orthorhombic MgIn2O5 in #63, migration of the Mg vacancy, ion charge: 2, path: the easiest | ML-r2SCAN+U on a learned potential's paths | migration energy ΔEm: 1.65 eV
orthorhombic C2H8N6O2 in #33, migration of the O vacancy, ion charge: -2, path: the easiest | ML-r2SCAN on a learned potential's paths | migration energy ΔEm: 1.24 eV
monoclinic MgSc3Zn6GaAu4 in #14, Sc hopping between interstitial positions, path: the easiest | ML-r2SCAN on a learned potential's paths | migration energy ΔEm: 0.80 eV
orthorhombic copper(II) gallate in #74, migration of the O vacancy, ion charge: 2, path: the easiest | ML-HSE06 on a learned potential's paths | migration energy ΔEm: 0.78 eV
rhombohedral La8Y7CO24 in #167, migration of the La vacancy, ion charge: 3, path: the easiest | ML-r2SCAN on a learned potential's paths | migration energy ΔEm: 2.77 eV
triclinic copper(II) metasilicate in #2, migration of the Cu vacancy, ion charge: 2, path: the easiest | ML-HSE06 on a learned potential's paths | migration energy ΔEm: 1.49 eV
tetragonal PbZr31O64 in #111, migration of the Pb vacancy, ion charge: 3, path: the easiest | ML-HSE06 on a learned potential's paths | migration energy ΔEm: 2.23 eV
hexagonal UPd2Sr3 in #191, Sr hopping between interstitial positions, path: the easiest | ML-r2SCAN on a learned potential's paths | migration energy ΔEm: 0.25 eV